| compound | space group | theory | mass density [g/cc] |
|---|---|---|---|
| trigonal Au1 Cs3 Cu1 In6 Nb2 | P3m1, #156 | ML-DFT-r2SCAN | 6.18 |